Estimated by a model fitted to DFT

Calculations on interstitial Hf next to interstitial O in HfO2 [Pca21] with ML-predicted HSE06 (remark: shallow levels aren't counted) yield a (4+/2+) transition level above the valence band of 1.4 eV.